Surrogate-model predictions

cubic Cu3TaS4(100) deposited on hexagonal ZnO(11-20) | ML-predicted r2SCAN+rVV10 | work of separation: 1.11 J/m²
cubic Ir3Ge7(110) deposited on hexagonal Tc(0001) | ML-predicted r2SCAN+rVV10 | work of separation: 3.5 J/m²